Datasheet — HoOBr
ML-estimated relative permittivity ........ 16.3
Datasheet — YbCu₂O₅
ML-estimated relative permittivity ........ 14.8